Learned estimates of DFT results for possibly hypothetical materials.

We ran ML-HSE06 with spin–orbit coupling on Si/Si0.15625Ge0.84375 on Si(001) (remark: this method failed a lab check) and found that its conduction band discontinuity ΔEc (positive if higher in Si₀.₁₅₆₂₅Ge₀.₈₄₃₇₅) is 0.32 eV.
We ran ML-DFT (r2SCAN) on a (331) slab of EuIrAgH₆ (F4̄3m, No. 216) and found that its specific surface energy is 0.54 J/m².
We ran ML-DFT (r2SCAN) on Hf₂Mg₈IrC₄ (Amm2, No. 38) and found that its estimated energy gap is 0.00 eV.
We ran ML-DFT (r2SCAN) on V₃Ir₄Zn (P4/mmm, No. 123) and found that its E_form is -0.52 eV per atom.
We ran ML-r²SCAN+rVV10 on SrZn₂As₂(101̄1) on La₂O₂S(011̄1) (remark: this method failed a lab check) and found that its work per unit area to separate the interface into two free surfaces is 0.74 J/m².
When CuMgCrTe₃ (P3m1, No. 156) is calculated with ML-r²SCAN+rVV10 (remark: without LO-TO splitting), the highest optical phonon frequency at Γ is 270 1/cm.
We ran ML-DFT (r2SCAN) on amorphous Si52Y48 oxide (remark: a learned potential made the glass) and found that its formation energy per atom (ΔEf) is -3.35 eV per atom.
When amorphous Ta0.7Sr0.3O2.05 on 4H-SiC is calculated with ML-r²SCAN with hybrid band edges (remark: a learned potential made the glass; this method failed a lab check), the CBO (Ta₀.₇Sr₀.₃O₂.₀₅ relative to 4H-SiC) is 0.33 eV.
We ran ML-r²SCAN with HSE06's shift on non-crystalline aluminum silicon boron oxynitride (Al₀.₄₈Si₀.₃B₀.₂₂O₀.₈₂₅N₀.₅₅) (remark: a learned potential made the glass; this method failed a lab check) and found that its estimated Tauc optical gap is 5.16 eV.
We ran ML-DFT (r2SCAN) on V_Pt (q = 0) in MoPdPt (R3m, No. 160) (Pt-rich) and found that its formation energy is 2.33 eV.
We ran ML-hybrid DFT (HSE06) on Fe on V's site in Na3VO4 (P-1) (remark: further charges may be stable) and found that its transition level ε(0/-) measured from the VBM is 2.91 eV.
When the (100) surface of Ge2ON2 (Imm2) is calculated with ML-DFT (r2SCAN), the ionization potential (IP) is 7.21 eV.
We ran ML-DFT (r2SCAN) on non-crystalline silicon aluminum oxynitride (Si₀.₉₇Al₀.₀₃O₀.₂₀₉N₁.₁₈₄) (remark: a learned potential made the glass) and found that its static relative permittivity εr is 8.0.
We ran ML-HSE06 with spin–orbit coupling on the interface of Al₀.₃₇₅Ga₀.₆₂₅As with Ge₀.₉₆₈₇₅Sn₀.₀₃₁₂₅, coherently strained to (110)-oriented GaAs (remark: this method failed a lab check) and found that its conduction band discontinuity ΔEc (positive if higher in Ge₀.₉₆₈₇₅Sn₀.₀₃₁₂₅) is -0.33 eV.
When v_N (q = 0) in MgV₂N₃ (P6₃/mcm, No. 193) (N-rich) is calculated with ML-DFT (r2SCAN), the formation energy is 2.24 eV.
When Fm-3m Mg2Ge(110) on Pmc21 AlInN2(110) [wurtzite (10-10)] is calculated with ML-r²SCAN+rVV10 with HSE06 band edges, the valence band discontinuity ΔEv (positive if higher in Mg₂Ge) is 2.18 eV.